ML-r2SCAN+U predicts that CrGeNbO6 (P42nm) has a hole eff. mass (c direction) of 12 m₀.